Within ML-r2SCAN meta-GGA, a V₃Sb/β-Ga₂O₃ (100) stack is found to have an interface energy per unit area of 0.25 J/m2.
a HfGe₂/SiGe (110) stack was studied in ML-r2SCAN meta-GGA, where its interface energy per unit area equals 1.05 J/m2.